Within an ML model of an optimally tuned hybrid with spin-orbit coupling, Ca6P3N (space group P2_1/c) is found to have a predicted bandgap energy of 2.20 eV.

Within ML-HSE, Tb3NbO7 (space group C222_1) (remark: 4f levels left out) is found to have a predicted bandgap energy of 4.39 eV.